README: all listed values are machine-learned estimates of what the stated method would give and should not be cited as calculations or measurements. Some random noise has been added.

The ML-estimated DFT-r2SCAN functional places the segregation energy (final minus initial energy as the dopant leaves the semiconductor interior for the best interface site) for ZrCr2 (relaxed from COD 1524738) on Si(001) with B occupying one Si site at the interface (remark: an idealized interface) at -0.9 eV.
Method: ML-estimated DFT-r2SCAN; property: interface segregation energy (referenced to the dopant inside the semiconductor, negative if the best interface site attracts it); structure: a single Mg atom replacing Si in the interfacial region of Pt/Si(110) (remark: an idealized interface); value: -3.8 eV.
The predicted dopant segregation energy (best interface site relative to the semiconductor interior, negative if the interface is preferred) for the Hf_i defect at the plane of contact between HfGe and Si(001) (remark: an idealized interface), using ML-estimated DFT-r2SCAN, is -3.7 eV.
The ML-estimated DFT-r2SCAN prediction for the segregation energy (minimum dopant energy over interface sites minus its energy within the semiconductor) of substitutional Sb on the Si site at the interface that SiGe(110) forms with Pt3Si (remark: an idealized interface) is about -1.09 eV.
The value we adopt for the ML-estimated DFT-r2SCAN interfacial segregation energy (energy at the preferred interface site, taking the semiconductor interior as zero) of interstitial Au at the interface between amorphous Hf0.7Ga0.3O1.85 and SiGe3(001) (remark: an idealized interface; a learned potential made the glass) is -0.9 eV.
For a system consisting of one S atom in an interstitial position at the buried interface of Ni-covered SiGe(110) (remark: an idealized interface), the ML-estimated DFT-r2SCAN interface segregation energy (referenced to the dopant inside the semiconductor, negative if the best interface site attracts it) is -3.40 eV.
At the ML-estimated DFT-r2SCAN level, the interface segregation energy for an interstitial W atom at the TiGe2/SiGe(001) interface (remark: an idealized interface) is -2.1 eV.
